Crystal, Symmetry, System, Method, Remark, Result
Si₂Tb₂O₇/1L WSe₂, -, -, ML-r2SCAN with hybrid band edges, a learned potential made the glass; this method failed a lab check; 4f levels left out, electron barrier 2.18 eV
La2ThSe5, Pnma, -, ML-r2SCAN+rVV10, -, hole mass 0.75 m_e
monolayer PdSe2 on Ir(100), -, -, ML-r2SCAN+rVV10, -, unrelaxed work of separation 3.36 J/m²
AlV₂Se₄, P1̄, -, ML-HSE06, -, estimated band gap 0.72 eV
MgCaO₂, R3̄m, Mg self-interstitial (Mgᵢ), ML-r2SCAN with HSE06 band edges, further charges may be stable, transition level above valence band (+1/0) 5.75 eV
V₄Pd, I4/mmm, -, ML-r2SCAN, -, bulk modulus 181 GPa
Mn₅AlTe₂, I4/mcm, -, ML-r2SCAN, -, plasma frequency 2.16 eV
nitrogen in tungsten at 800 K, -, -, ML-r2SCAN, -, free energy of segregation to grain boundaries -2.78 eV
BaPd₂InAl, P4/nmm, (001) surface, ML-r2SCAN, -, work function 2.05 eV
Pb(111) coating on Nb₂C(0001), -, -, ML-r2SCAN+rVV10, this method failed a lab check, work of separation 2.68 J/m²
CaPd₂Zn₂, I4/mmm, -, ML-r2SCAN, -, shear modulus 24.0 GPa
amorphous Zr48La24Ti16Si12 oxide, -, -, ML-r2SCAN+rVV10, a learned potential made the glass, formation energy -3.58 eV/atom
interface of Si₀.₃₇₅Ge₀.₆₂₅ with ZnSe₀.₆₂₅Te₀.₃₇₅ on a (110) Ge substrate, -, -, ML-HSE06 with spin–orbit coupling, this method failed a lab check, electron barrier from the first layer into the second 0.29 eV
NbFe2Pd5Ru3, F-43m, (110) surface, ML-r2SCAN, -, work function 4.59 eV
"P63/mmc La(0001) on C2/c LaNbO4(010), fit 2", -, -, ML-r2SCAN+rVV10 with HSE06 band edges, this method failed a lab check, electron barrier 0.55 eV
"a-ZnO–Sc₂O₃–Al₂O₃ (59.2 mol% ZnO, 22.5 mol% Sc₂O₃, 18.3 mol% Al₂O₃)", -, -, ML-r2SCAN with HSE06's shift, a learned potential made the glass; this method failed a lab check, estimated Tauc gap 4.23 eV
crystalline Ta3Co on amorphous HfO2 with 4.5 O/nm² between them, -, -, ML-r2SCAN, a learned potential made the glass, unrelaxed work of separation 3.39 J/m²
K₆MgTe₄, P6₃mc, -, ML-r2SCAN, -, electronic permittivity by r2SCAN 3.70
MgSc₂O₄, Fd3̄m, -, ML-r2SCAN, -, static permittivity 13.9
MnSnGe2S4, P42/m, -, ML-r2SCAN, -, energy of formation -0.44 eV/atom
Sr₅Y₂Se₂S₆, P3̄m1, -, ML-r2SCAN+rVV10, -, estimated band gap 2.25 eV
Mg₂TaO₄, Pmma, -, ML-r2SCAN, -, bulk modulus 161 GPa
CsKC₄N₆, C2/c, -, ML-r2SCAN, without LO-TO splitting, top optical phonon 2264 cm-1
Zr₄ScAl₂N₆, R3̄m, -, ML-r2SCAN, -, energy of formation -1.72 eV/atom
HfZrTe2Pd2In2, P-4m2, -, ML-r2SCAN, -, bulk modulus 93 GPa
"Pnnm In4Se3(010) on Fm-3m PbSe(110), fit 3", -, -, ML-r2SCAN+rVV10, this method failed a lab check, work of separation 0.42 J/m²
Rb₃TaS₄, Pnma, -, ML-HSE06, -, estimated band gap 3.83 eV
Ni₅₅Al₃₂Zr₁₃ metallic glass (at.%), -, -, ML-r2SCAN, a learned potential made the glass, formation energy -0.44 eV/atom
Li₄Sn₃Se₈, C2/m, -, ML-r2SCAN, -, bulk modulus 37.7 GPa
BaPdS, Immm, (112) surface, ML-r2SCAN+rVV10, -, surface energy 0.72 J/m2
elemental ruthenium (Ru), P6₃/mmc, Sc in dilute solid solution, ML-r2SCAN, -, heat of solution from its element -0.11 eV
interface of In₀.₃₇₅Ga₀.₆₂₅N with Al₀.₈₇₅Ga₀.₁₂₅N on a (0001) AlN substrate, -, -, ML-HSE06 with spin–orbit coupling, this method failed a lab check, hole barrier from the first layer into the second 1.23 eV